Estimates for ideal, clean interfaces

I4/mcm Ni2B(101) on Cmcm Hf3AlN(001)
functional: ML-r²SCAN+rVV10
interfacial work of separation: 4.2 J/m^2

MoB(112)/Ni(111) interface
functional: ML-r²SCAN+rVV10
remark: this method has passed no lab check, and failed one on pairs that react
interfacial work of separation: 4.5 J/m^2

YPt<sub>3</sub>(111) grown on HfTe<sub>2</sub>(0001)
functional: ML-r²SCAN+rVV10
interfacial work of separation: 1.2 J/m^2

TaS<sub>2</sub>(0001) grown on AlSb(111)B
functional: ML-r²SCAN+rVV10
remark: this method failed a lab check: work of separation
interfacial work of separation: 0.7 J/m^2

Fm-3m LaH2(110) on Fm-3m Rb2SnCl6(110)
functional: ML-r²SCAN+rVV10
remark: this method failed a lab check: work of separation
interfacial work of separation: 1.6 J/m^2

P-3m1 PdTe2(0001) on Fm-3m Fe3Al(111)
functional: ML-r²SCAN+rVV10
interfacial work of separation: 2.8 J/m^2

R-3m HgIn(11-20) on P63/mmc Tm(0001)
functional: ML-r²SCAN+rVV10
interfacial work of separation: 2.6 J/m^2

Cr<sub>3</sub>Si(100) grown on Mo<sub>2</sub>GaC(10-10)
functional: ML-r²SCAN+rVV10
interfacial work of separation: 3.3 J/m^2

MgB<sub>2</sub>(10−11)/Sr(111) interface
functional: ML-r²SCAN+rVV10
remark: this method has passed no lab check, and failed one on pairs that react
interfacial work of separation: 1.5 J/m^2

ScGe(111) grown on FePt(001)
functional: ML-r²SCAN+rVV10
interfacial work of separation: 3.9 J/m^2

Ta(110) grown on AlInP<sub>2</sub>(100) [zincblende (110)]
functional: ML-r²SCAN+rVV10
remark: this method failed a lab check: work of separation
interfacial work of separation: 2.8 J/m^2

Sr-terminated SrMoO<sub>3</sub>(001)/CuZn(110) interface
functional: ML-r²SCAN+rVV10
remark: this method has passed no lab check, and failed one on pairs that react
interfacial work of separation: 1.2 J/m^2

Pm-3m ErMg(100) on Ima2 Ca2Ga2O5(110)
functional: ML-r²SCAN+rVV10
remark: this method failed a lab check: work of separation
interfacial work of separation: 2.4 J/m^2

Be(10-11) grown on LaH<sub>2</sub>(111)
functional: ML-r²SCAN+rVV10
interfacial work of separation: 1.9 J/m^2

PtSn(10-10) grown on TaN(10-10) (P-6m2)
functional: ML-r²SCAN+rVV10
interfacial work of separation: 1.1 J/m^2

VFeSb(110) grown on AgAlO<sub>2</sub>(10-10)
functional: ML-r²SCAN+rVV10
interfacial work of separation: 1.4 J/m^2

SnTe(100) grown on KAuO<sub>2</sub>(011)
functional: ML-r²SCAN+rVV10
interfacial work of separation: 0.4 J/m^2

Nb<sub>5</sub>N<sub>6</sub>(10-10) grown on NbGa<sub>3</sub>(101)
functional: ML-r²SCAN+rVV10
interfacial work of separation: 3.1 J/m^2

BaWO<sub>4</sub>(101)/Cu<sub>3</sub>Au(111) interface
functional: ML-r²SCAN+rVV10
remark: this method failed a lab check: a work of adhesion's change between two substrates
interfacial work of separation: 0.5 J/m^2

B-terminated ScB<sub>2</sub>(11−21)/Ce(001) interface
functional: ML-r²SCAN+rVV10
remark: this method has passed no lab check, and failed one on pairs that react
interfacial work of separation: 3.7 J/m^2

Immm CsS(011) on R-3m RbHoSe2(10-14)
functional: ML-r²SCAN+rVV10
interfacial work of separation: 0.3 J/m^2

Mo<sub>3</sub>Ga(100) grown on V<sub>2</sub>AlC(0001)
functional: ML-r²SCAN+rVV10
interfacial work of separation: 5.2 J/m^2

Pd<sub>7</sub>Se<sub>4</sub>(010) grown on YRh<sub>2</sub>(100)
functional: ML-r²SCAN+rVV10
interfacial work of separation: 3.2 J/m^2

Ti<sub>2</sub>GaC(0001) grown on AlB2-type YSi<sub>2</sub>(11-20)
functional: ML-r²SCAN+rVV10
interfacial work of separation: 3.3 J/m^2